N26H34Br4Ru2 (P-1) | ML-HSE06 | predicted E$_{gap}$ 3.7 eV
KOsF$_8$ (P4/nmm) | ML-HSE06 | predicted E$_{gap}$ 2.8 eV
Li4Ba(O2)3 (R3c) | ML-HSE06 | predicted E$_{gap}$ 4.4 eV
Ba$_3$MnLaS$_6$ (R$\bar{3}$c) | ML-HSE06 | predicted E$_{gap}$ 0.0 eV
CsSrInS$_3$ (Cmcm) | ML-HSE06 | predicted E$_{gap}$ 3.0 eV
AgCa$_{11}$Cu$_4$Te$_{15}$F (Cm) | ML-HSEsol | predicted E$_{gap}$ 0.1 eV
BaCaAg$_2$As$_2$ (P6$_3$/mmc) | ML-HSE06 | predicted E$_{gap}$ 0.4 eV
Ho$_2$HfTaO$_7$Cl (P$\bar{1}$) | ML-HSE06 (remark: 4f levels left out) | predicted E$_{gap}$ 5.4 eV